Neural-network predictions for materials that may not exist (not first-principles results)

We ran ML-r2SCAN on amorphous Al62As38 oxynitride with 12% N (remark: a learned potential made the glass) and found that its energy of formation is -2.48 eV atom⁻¹.
We ran ML-r2SCAN with HSE06 band edges on a nickel dopant on a boron site (Ni_{B}) in tricalcium borate in R3̄c (remark: further charges may be stable) and found that its charge-state transition level (+1/0) referenced to the VBM is 1.50 eV.
When a (041) slab of Sc₄Si₂N in Pbam is calculated with ML-RPBE, the O adsorption energy (RPBE) is -3.17 eV.
When a Sc₃V gate on a-ZrO₂ is calculated with ML-r2SCAN (remark: a learned potential made the glass), the unrelaxed work of adhesion is 4.87 J/m2.
When a fcc gold (110) contact on tetragonal copper indium sulfide (110) is calculated with ML-r2SCAN+rVV10 with HSE06 band edges (remark: this method failed a lab check), the barrier height ΦBn is 0.34 eV.
We ran ML-r2SCAN+U+rVV10 on Pb₂VCl₆ in R3̄ and found that its CBM effective mass is 0.60 m_e.
When amorphous S58P30Ca12 oxide is calculated with ML-r2SCAN with HSE06's shift (remark: a learned potential made the glass; this method failed a lab check), the estimated Tauc gap is 6.87 eV.
When amorphous Ge₀.₅₃Pb₀.₂₃La₀.₁₄Ti₀.₁O₁.₇ is calculated with ML-r2SCAN+rVV10 (remark: a learned potential made the glass), the Young's modulus is 55 GPa.
When a tellurium-on-mercury antisite (Te_{Hg}) in MgHgTe₃Se₂ in Cm is calculated with ML-r2SCAN+rVV10 with HSE06 band edges (remark: further charges may be stable), the charge-state transition level (+1/0) referenced to the VBM is 0.45 eV.
When a neutral vacant nickel site (Vac_{Ni}) in GdNiSn in Pnma (nickel-rich environment) is calculated with ML-r2SCAN, the formation enthalpy is 0.96 eV.
We ran ML-r2SCAN with HSE06 band edges on NbPt2 on Ga2AsP(001) (remark: this method failed a lab check) and found that its barrier height ΦBn is 1.04 eV.
When the (111) surface of BaSiP2 in Cmce is calculated with ML-r2SCAN, the S adsorption energy (r2SCAN) is -1.13 eV.